Machine-learning estimates for materials that may not exist (not first-principles results).

ML-r2SCAN+rVV10 gives C38H18O12W2 (P-1) a predicted electronic band gap of 1.56 eV. ML-r2SCAN meta-GGA gives Y2Be2Al3CoAg (Cmmm) a predicted electronic band gap of 0.00 eV.